Output of a DFT surrogate for materials that may not exist (not calculations):

Q: What does an ML model of a dielectric-dependent hybrid+SOC give for β-Al0.75In0.25GaO3/β-Al1.25In0.25Ga0.5O3 on β-In0.25Ga1.75O3(001) (remark: this method failed a lab check)?
A: The barrier height for electrons going from β-Al0.75In0.25GaO3 to β-Al1.25In0.25Ga0.5O3 is 0.2 eV.

Task: estimate the ML model of a dielectric-dependent hybrid+SOC result for the Y0.5La0.5ScO3–NaTaO3 heterointerface (substrate: SrHf0.25Ti0.75O3(001)) (remark: this method failed a lab check).
Answer: barrier height for electrons going from La0.5Y0.5ScO3 to NaTaO3 -2.3 eV